monoclinic K5LiIn2NHS5 (Cc), nitrogen monovacancy (VN) by ML-DD-RSH-CAM (remark: further charges may be stable) → transition level below conduction band (+1/0) 1.6 eV
orthorhombic AlSnTaO6 (P21212), silicon-on-aluminum substitution (SiAl) by ML-hybrid DFT (HSE06) (remark: further charges may be stable) → transition level below conduction band (+1/0) 0.4 eV